Rough figures, taken from calculations and perturbed at random

Calculations on interstitial tungsten diffusion in wurtzite BeO [P63mc] (q = +2, unpaired electrons: 2) with approximate r2SCAN meta-GGA yield a migration barrier in the (0 0 1) plane of 1.45 eV. With approximate r2SCAN meta-GGA, we obtain for vanadium migration by the interstitial mechanism in Ge [Fd-3m] (diamond-cubic, charge +2, unpaired electrons: 3) a barrier to long-range migration in three dimensions of 0.79 eV. With approximate r2SCAN meta-GGA, we obtain for migration of the Mg_Ca–Vac_Ca pair in fluorite-type CaF2 [Fm-3m] (q = -2) a barrier to long-range migration in three dimensions of 1.41 eV. Calculations on interstitial lanthanum diffusion in θ-Al2O3 [C2/m] (q = +3) with approximate HSE06 hybrid DFT yield an E_m along [0 1 0] of 1.59 eV. With approximate HSE06 hybrid DFT, we obtain for P migration by the vacancy mechanism in AlN [P63mc] (wurtzite, on N's site, paired with a vacancy of N, charge +1) a migration barrier in the (0 0 1) plane of 4.97 eV. Calculations on migration of the Sc_B–Vac_B pair in zinc blende BAs [F-43m] (q = -3) with approximate r2SCAN meta-GGA yield a barrier to long-range migration in three dimensions of 2.85 eV. Calculations on migration of the Cl_O–Vac_O pair in bixbyite Y2O3 [Ia-3] (q = +1) with approximate r2SCAN meta-GGA (remark: At the highest saddle the closed shell isn't the lowest electronic state; If the spin changes on the way, to 2 unpaired electrons, the barrier in r2SCAN could be as low as 2.29 eV) yield a barrier to long-range migration in three dimensions of 2.65 eV. With approximate r2SCAN meta-GGA, we obtain for Sn migration by the interstitial mechanism in YOF [R-3m] (rhombohedral, charge 0) (remark: The r2SCAN search in the smaller supercell gave a path whose top lies 0.5 eV above this path's highest saddle in that same cell; In r2SCAN another form that isn't compact lies up to 0.6 eV below the one that the barrier counts from; In r2SCAN the search met a form with two or more host atoms on other elements' sites, 2.4 eV under the path's top; The lowest form's or the saddle's largest moves, in the smaller cell and then in HSE06, add up to over 0.8 Å, so HSE06's value is less sure) a migration barrier in the (0 0 1) plane of 1.16 eV. Calculations on interstitial helium diffusion in zinc blende BN [F-43m] (q = 0) with approximate r2SCAN meta-GGA yield a barrier to long-range migration in three dimensions of 2.17 eV. With approximate r2SCAN meta-GGA, we obtain for interstitial lanthanum diffusion in bulk 2H-WSe2 [P63/mmc] (q = +3) (remark: r2SCAN's barrier changed by -0.38 eV from the smaller supercell to the larger, so it may not be converged in the cell's size) a migration barrier in the (0 0 1) plane of 1.69 eV. Calculations on interstitial gold diffusion in zircon-type HfSiO4 [I41/amd] (q = +1) with approximate r2SCAN meta-GGA yield an E_m along [0 0 1] of 0.42 eV. With approximate r2SCAN meta-GGA, we obtain for He migration by the interstitial mechanism in LiTaO3 [R3c] (rhombohedral, charge 0) a barrier to long-range migration in three dimensions of 1.92 eV.